Estimates, from a fitted model

Columns: ML-estimated elastic constant C33 [GPa]; ML-estimated total thermal conductivity [W/mK]; ML-estimated enthalpy of formation [eV/atom]; ML-estimated highest Γ-point phonon frequency [cm^-1]; ML-estimated melting temperature [K]
NiAg₂C₄N₄: 78 1.66 0.36 2206 597
Ba₂MoO₄: 197 8.3 -2.74 603 1784
Zr₄Nb₃Te₁₀: 102 1.74 -0.87 249 1685
titanium orthosilicate: 349 6.1 -3.20 1041 1677
Fe₂SiP₂O₁₀: 156 4.53 -2.36 1279 1264
YFeCo₃B: 277 13.6 -0.33 483 1612
Li₂.₇₆Zr₀.₂₄N (P6/mmm): 123 16.5 -0.60 688 1226
Al₀.₆₁Sc₀.₃₉N: 241 11.0 -1.80 786 2310
SrZn₂V₂O₈: 111 1.68 -2.45 944 1372
CsP: 38.1 0.90 -0.55 431 909
Zn0.0035Mg0.0315Zr0.035Al0.93N: 337 17.8 -1.62 815 2423
Ba₃In₂F₁₂: 107 1.77 -3.54 524 1248
O3S2 (R-3c): 27.8 3.66 -1.04 1124 280
Mg2CdNiSe4: 83 1.50 -0.90 291 1275
germanium carbide: 405 536 0.12 772 2030
LuCo2B2C: 327 24.0 -0.49 1123 1926
HPr(TeO4)2: 147 2.27 -1.76 1417 1284
TbAl₈InFe₂Mo₃: 241 6.4 -0.34 409 1553
SrMg(CO₃)₂: 98 3.14 -2.43 1472 1340
GaAsS4 (P3121): 46.6 2.53 -0.43 441 908
Lu₀.₄₆Yb₀.₅₄: 37.6 9.0 -0.04 123 1223
CoSnY: 128 2.85 -0.57 226 1568
FeSeF: 79 3.91 -1.34 389 1053
B₁.₉₇Ta₀.₃Ti₀.₇: 493 85 -1.02 886 3431